## Ba2AlF7 [C2/c, No. 15]
ML-r2SCAN results
electron effective mass: 0.5 m₀

## amorphous Si–La–Hf–O (19.5 at.% Si, 13.1 at.% La, 2.8 at.% Hf and 64.5 at.% O)
ML-r2SCAN+rVV10 results
remark: a learned potential made the glass
Young's modulus E: 77 GPa

## Ge5N [P2/m]
ML-r2SCAN results
estimated band gap: 0.0 eV

## amorphous SbSeS (atomic ratio Sb:Se:S = 23:73:4)
ML-r2SCAN+rVV10 results
remark: a learned potential made the glass
Young's modulus E: 17 GPa

## K(110) on Al2O3(0001) (corundum structure)
ML-r2SCAN+rVV10 results
remark: this method failed a lab check
work of interfacial separation per unit area: 0.9 J/m2

## Cu2GaAl [P4/m, No. 83]
ML-r2SCAN results
intrinsic resistivity at 300 K: 8 uOhm cm

## Zn0.8125Mg0.1875O/ZnO, pseudomorphic on Mg0.0625Zn0.9375O(0001)
ML-HSE06 + SOC results
remark: this method failed a lab check
band offset CBM(second layer) − CBM(first layer): -0.3 eV

## largely disordered Cd3Tl/amorphous HfO2
ML-r2SCAN results
remark: a learned potential made the glass; this method failed a lab check
Φm,eff: 3.9 eV